Properties predicted by machine learning (not simulated directly)

| Formula | Space group | Case | Method | Remark | Result |
|---|---|---|---|---|---|
| triclinic MnSbO2 | P-1, No. 2 | - | ML-r2SCAN+U | - | Drude plasma frequency 5.55 eV |
| rhombohedral Ba4Nb2WO12 | R3m, No. 160 | vacancy on the Nb sublattice (VNb) | ML-r2SCAN with HSE06 band edges | further charges may be stable | (-1/0) defect level above the top of the valence band 1.47 eV |